Neural-network predictions (not first-principles results):

Crystal; Symmetry; System; Functional; Remark; Result
monolayer α-In2Se3 (tetrahedral In down) on HfN(100); -; -; ML-r²SCAN+rVV10 with HSE06 band edges; this method failed a lab check; electron injection barrier 0.02 eV
bilayer SrHI; -; -; ML-r²SCAN+rVV10; this method failed a lab check; work of separation 0.251 J/m²
tetragonal Ba₃SrTe₄ (barium strontium telluride); P4bm; evaluated at temperature T = 300 K; ML-r²SCAN+rVV10; -; lattice thermal conductivity without isotope scattering 4.3 W/m-K
trigonal BaZnCuO₃ (barium zinc copper oxide); P-3m1; -; ML-r2SCAN; -; me* 2.9 mₑ
cubic Ga₄AsP₃; P-43m; -; ML-r2SCAN; -; average linear thermal expansion coefficient at 300 K 5.6 10⁻⁶/K
CuAu(101) deposited on Ta-terminated Ta₂AlC(0001); -; -; ML-r²SCAN+rVV10; this method failed a lab check; work of separation 4.20 J/m²
rhombohedral KSc₂O (potassium scandium oxide); R-3m; (11-20) slab; ML-r2SCAN; -; surface energy γ 0.41 J/m²
monoclinic K₂CeU₂S₆ (potassium cerium uranium sulfide); C2/m; neutral K vacancy (VK), K-rich growth conditions; ML-r2SCAN; -; energy of formation 2.46 eV
tetragonal Ba₂SnO₄(001)/orthorhombic Sb₂S₃(100) stack; -; -; ML-r²SCAN+rVV10 with HSE06 band edges; -; valence band discontinuity ΔEv (positive if higher in Ba₂SnO₄) -0.21 eV
amorphous La80Ir13Hf7 oxide; -; -; ML-r²SCAN with HSE06's shift; "a learned potential made the glass; this method failed a lab check"; estimated Tauc gap energy ET 3.81 eV
tetragonal MgZn₃Ag₄F₁₂ (magnesium zinc silver fluoride); I-4m2; -; ML-r2SCAN; -; hole effective mass mp* 12.8 mₑ
tetragonal Ta₅Ge₂As; I4/mcm; one germanium and one arsenic atom with their lattice sites swapped, charge: 0; ML-r2SCAN; -; E_f (close antisite pair) 0.45 eV
Rb2NpOCl5; P-1; -; ML-HSE06; -; estimated E_gap 3.09 eV
film of AgV on SiO₂; -; -; ML-r2SCAN; "a learned potential made the glass; this method failed a lab check"; metal gate effective work function 3.90 eV
tetragonal Ba₂TiSi₂O₈(100)/cubic CeO₂(111) stack; -; -; ML-r²SCAN+rVV10 with HSE06 band edges; -; valence band discontinuity ΔEv (positive if higher in Ba₂TiSi₂O₈) -1.00 eV
GdRuAs2; Amm2; -; ML-r2SCAN; -; bulk modulus B0 114 GPa
orthorhombic BiNbO₄ (bismuth niobium oxide); Pnc2; evaluated at temperature T = 300 K; ML-r2SCAN; -; lattice thermal conductivity without isotope scattering 2.25 W/m-K
Ca2ScIr3As4; P-4m2; -; ML-r2SCAN; -; estimated E_gap 0.00 eV
orthorhombic Y₄Si₃Ni₆B₉; Cmmm; -; ML-r2SCAN; -; ħω_p 2.92 eV
C20H26O16Mn2; P-1; (100) surface; ML-r²SCAN+rVV10; -; surface energy γ 0.21 J/m²
amorphous Zn69Ga18W13 oxide; -; -; ML-r²SCAN with HSE06's shift; "a learned potential made the glass; this method failed a lab check"; estimated Tauc gap energy ET 3.35 eV
Ta2AlC on Ga2AsP(001); -; -; ML-r²SCAN with HSE06 band edges; this method failed a lab check; electron injection barrier 0.81 eV
melt-quenched amorphous Al₀.₅₉C₀.₄₁ (2.199 g/cm3); -; -; ML-r2SCAN; a learned potential made the glass; dielectric constant κ (static) 13.7
melt-quenched amorphous Ge₀.₄₅Sb₀.₁₇Te₀.₁₅Se₀.₂₃; -; -; ML-r²SCAN with HSE06's shift; "a learned potential made the glass; this method failed a lab check"; estimated Tauc gap energy ET 0.43 eV
In₀.₇₅Ga₀.₂₅As₀.₈₁₂₅Sb₀.₁₈₇₅/InₓAl₁₋ₓAs (x = 0.25) heterojunction, pseudomorphic on GaSb(001); -; -; ML-HSE06 with spin–orbit coupling; this method failed a lab check; conduction band discontinuity ΔEc (positive if higher in In₀.₂₅Al₀.₇₅As) 0.87 eV
tetragonal Rh₃Ni₂ intermetallic; I4/mmm; -; ML-r²SCAN, quasi-harmonic to first order; -; r²SCAN orientation-averaged coefficient of linear thermal expansion at 300 K 10.2 10⁻⁶/K
HfNb2O7; Pnna; -; ML-GW (G0W0 from r²SCAN); -; estimated E_gap 4.67 eV
Y3Ir2; R-3; (11-23) surface; ML-LDA; -; electron work function 3.42 eV
cubic Y₄Sb₃As; Pm-3m; (2 1 0) slab; ML-r²SCAN+rVV10; -; surface energy γ 1.09 J/m²
orthorhombic MgZn₂S₃ (magnesium zinc sulfide); Cmc2₁; -; ML-HSE06; -; ε∞ 4.60
P4/nmm ZrSiSe(001) on P42/mcm AgTaF6(102); -; -; ML-r²SCAN+rVV10 with HSE06 band edges; this method failed a lab check; electron injection barrier 2.17 eV
N-terminated diamond(110)/PtSn interface; -; -; ML-r²SCAN with HSE06 band edges; this method failed a lab check; electron injection barrier 2.20 eV